the HfSn/diamond(001) metal-semiconductor junction was studied in ML-DFT-r2SCAN, where its interface energy equals 3.18 J/m². the CoGa<sub>3</sub>/SiGe(110) metal-semiconductor junction was studied in ML-DFT-r2SCAN, where its interface energy equals 0.86 J/m². Ti2Ga on AlP(001) was studied in ML-DFT-r2SCAN, where its interface energy equals 0.35 J/m². Within ML-DFT-r2SCAN, the EuSi<sub>2</sub>/CdZnTe<sub>2</sub>(001) metal-semiconductor junction is found to have an interface energy of -0.46 J/m². the HfPd<sub>3</sub>/AlP(001) metal-semiconductor junction was studied in ML-DFT-r2SCAN, where its interface energy equals 1.15 J/m². ZrRh3 on Si(110) was studied in ML-DFT-r2SCAN, where its interface energy equals -1.24 J/m². the PdCoO<sub>2</sub>/ZnTe(001) metal-semiconductor junction was studied in ML-DFT-r2SCAN, where its interface energy equals -1.52 J/m². LuSi on In2AsP(001) was studied in ML-DFT-r2SCAN, where its interface energy equals -0.28 J/m². Within ML-DFT-r2SCAN, Ru2P on Ge(110) is found to have an interface energy of 0.67 J/m². the V<sub>2</sub>AlC/AlGaAs<sub>2</sub>(110) metal-semiconductor junction was studied in ML-DFT-r2SCAN, where its interface energy equals 1.00 J/m². Within ML-DFT-r2SCAN, the ScPd<sub>3</sub>/Ga<sub>2</sub>AsSb(001) metal-semiconductor junction is found to have an interface energy of 0.34 J/m². La on β-Ga2O3(100) was studied in ML-DFT-r2SCAN, where its interface energy equals -6.34 J/m². Within ML-DFT-r2SCAN, the IrGe/AlGaN<sub>2</sub>(000-1) metal-semiconductor junction is found to have an interface energy of 1.98 J/m². Within ML-DFT-r2SCAN, the Hf<sub>2</sub>Cu/BAs(001) metal-semiconductor junction is found to have an interface energy of 0.31 J/m². Within ML-DFT-r2SCAN, the Pt<sub>3</sub>Ga/ZnS(110) metal-semiconductor junction is found to have an interface energy of 1.10 J/m². the TiPdGe/Si(111) metal-semiconductor junction, with H segregated at the interface was studied in ML-DFT-r2SCAN, where its interface energy equals 0.44 J/m².